Values estimated by a neural network

We ran ML-r2SCAN on Pt5NiSe [P4/mmm] and found that its bulk modulus is 202 GPa.
We ran ML-r2SCAN on LaScZn24 [P312] and found that its bulk modulus is 90 GPa.